crystal	symmetry	system	functional	remark	result
cubic indium antimonide (110) deposited on cubic silver chloride (110)	-	-	ML-r2SCAN+rVV10 with HSE06 band edges	-	valence band discontinuity ΔEv (positive if higher in the film) 1.68 eV
Na2CaCd2SiHg2Te8	C2	-	ML-r2SCAN+rVV10	-	shear modulus of elasticity 8.8 GPa
C8H16Cl2N2OPtS	P-1	-	ML-r2SCAN+rVV10	-	predicted Eg 3.13 eV
silver (111)/monolayer molybdenum diselenide	-	-	ML-r2SCAN+rVV10 with HSE06 band edges	this method failed a lab check	Schottky barrier Φn 0.46 eV
In0.875Ga0.125As/InAs0.125P0.875 heterostructure, coherently strained to (001)-oriented GaSb	-	-	ML-HSE06 with spin–orbit coupling	this method failed a lab check	conduction band discontinuity ΔEc (positive if higher in the second layer) 0.42 eV
Zn0.5Cd0.5Se/In0.375Al0.625As0.75P0.25 heterostructure, coherently strained to (001)-oriented GaAs	-	-	ML-HSE06 with spin–orbit coupling	this method failed a lab check	conduction band discontinuity ΔEc (positive if higher in the second layer) 0.64 eV
glassy Ge27P30S43	-	-	ML-DFT-r2SCAN	a learned potential made the glass	static k value 9.8
zirconium silicon selenide/monolayer bismuth oxybromide	-	-	ML-r2SCAN+rVV10 with HSE06 band edges	this method failed a lab check	Schottky barrier Φn 0.06 eV
CuMg4Ca4O9	Cmm2	-	ML-PBEsol+U, on the structure from r2SCAN+U	-	high-frequency dielectric constant 4.16
Nb4Na2O11	R-3c	native O interstitial (O_i), in the growth that favours it most	ML-r2SCAN with HSE06 band edges	further charges may be stable	ΔHf (EF = E_VBM + Eg/2) 2.17 eV
Sn3Pt11Rh14	C2/m	-	ML-DFT-r2SCAN	-	predicted Eg 0.00 eV
(110) NiCu surface	F-43m	-	ML-DFT-r2SCAN	-	work function φ 4.72 eV
AlTe	P-3m1	-	ML-r2SCAN+D4	-	enthalpy of formation -0.43 eV atom⁻¹
Ti5TaNb2	Cm	-	ML-DFT-HSE06	-	predicted Eg 0.00 eV
amorphous Sr0.8La0.2O1.1 on 4H-SiC	-	-	ML-r2SCAN with hybrid band edges	a learned potential made the glass; this method failed a lab check	conduction band offset (insulator minus the semiconductor) -0.64 eV
Cd2Mg4Po3Se3	Cc	-	ML-r2SCAN and r2SCAN+rVV10	-	high-frequency dielectric constant 6.10
ZrTb3S6	Pnnm	-	ML-r2SCAN+rVV10	without LO-TO splitting	top zone-centre optical mode 380 cm^-1
amorphous Zr68Ti24Nb8 oxide	-	-	ML-r2SCAN+rVV10	a learned potential made the glass	modulus of elasticity in tension 133 GPa
glassy Ga6Te35S59	-	-	ML-r2SCAN with HSE06's shift	a learned potential made the glass; this method failed a lab check	predicted Tauc optical gap 0.84 eV
C24H22Na2O12P4	P-1	-	ML-r2SCAN+rVV10	-	shear modulus of elasticity 8.6 GPa
GeSb6Te10	R-3m	Zr atom occupying a Sb lattice site (ZrSb), in the growth that favours it most	ML-r2SCAN+rVV10 with HSE06 band edges	further charges may be stable	ΔHf (EF = E_VBM + Eg/2) 0.60 eV
CdMg2SeS2	Cmc21	F atom occupying a S lattice site (FS), in the growth that favours it most	ML-r2SCAN with HSE06 band edges	further charges may be stable	ΔHf (EF = E_VBM + Eg/2) 0.97 eV
Cd2NbN3	Cmc21	(010) surface	ML-DFT-r2SCAN	-	E_vac − E_VBM 4.83 eV
(10-2) Pd2CsSe4 surface	P21/m	-	ML-DFT-r2SCAN	-	E_vac − E_VBM 4.19 eV
Zn0.0625Cd0.9375Te/MgSe0.125Te0.875 heterostructure, coherently strained to (001)-oriented CdTe	-	-	ML-HSE06 with spin–orbit coupling	this method failed a lab check	valence band discontinuity ΔEv (positive if higher in the first layer) 0.66 eV
(010) Fe2S3O12 surface	C2/c	-	ML-r2SCAN+U+rVV10	-	surface energy σ 0.68 J/m^2
CdZrN2	P41212	-	ML-r2SCAN+rVV10	-	enthalpy of formation -0.95 eV atom⁻¹
tetragonal Rb2HgO2 (001)/rhombohedral sodium bismuthate (0001)	-	-	ML-r2SCAN+rVV10	this method failed a lab check	ideal work of separation 0.49 J/m^2
tetragonal SrGa4 (112)/chalcopyrite copper indium telluride (001), coincidence cell 2	-	-	ML-r2SCAN+rVV10 with HSE06 band edges	this method failed a lab check	Schottky barrier Φn 0.57 eV
ZrHf2Si12O18	P3m1	-	ML-r2SCAN+U	-	predicted Eg 1.36 eV
GaSbTe2S2	Pca21	-	ML-HSEsol	-	predicted Eg 1.04 eV
AlGdF6	R-3	-	ML-r2SCAN+U	without LO-TO splitting	top zone-centre optical mode 659 cm^-1